Estimated by a model fitted to DFT

At the ML-predicted r2SCAN+rVV10 level, the FePt(001)/Ru(101̄1) interface shows an interfacial work of separation of 5.25 J/m^2. According to ML-predicted r2SCAN+rVV10, the Pt(100)/Rh₂P(110) interface has an interfacial work of separation of 3.92 J/m^2. At the ML-predicted r2SCAN+rVV10 level, the hexagonal MoTe₂(0001)/Li₂CeP₂(0001) interface shows an interfacial work of separation of 0.36 J/m^2. According to ML-predicted r2SCAN+rVV10, Pm-3n V3Sb(110) on R3m GeTe(11-20) (remark: this method failed a lab check: work of separation) has an interfacial work of separation of 3.66 J/m^2. At the ML-predicted r2SCAN+rVV10 level, Pm-3m BaNbO3(100) on I-4 ZnAl2Te4(100) (remark: this method failed a lab check: work of separation) shows an interfacial work of separation of 0.65 J/m^2. At the ML-predicted r2SCAN+rVV10 level, C2/m SrBi2O4(100) on P4mm BaTiO3(210) shows an interfacial work of separation of 0.65 J/m^2. According to ML-predicted r2SCAN+rVV10, Pm-3m LuPd(100) on Cmcm Hf3AlN(001) has an interfacial work of separation of 3.24 J/m^2. According to ML-predicted r2SCAN+rVV10, the PrHg(110)/PrAlO₃(101̄4) interface (remark: this method failed a lab check: work of separation) has an interfacial work of separation of 1.34 J/m^2. At the ML-predicted r2SCAN+rVV10 level, the TbHg(111)/Ti₂O₃(0001) interface shows an interfacial work of separation of 3.08 J/m^2. At the ML-predicted r2SCAN+rVV10 level, P6/mmm YGa2(0001) on P-3m1 PtSe2(0001) shows an interfacial work of separation of 2.03 J/m^2. At the ML-predicted r2SCAN+rVV10 level, the HfB₂(0001)/Nb₂GaC(0001) interface shows an interfacial work of separation of 7.83 J/m^2. At the ML-predicted r2SCAN+rVV10 level, the Y₂C₃(110)/HfN(100) interface shows an interfacial work of separation of 2.05 J/m^2.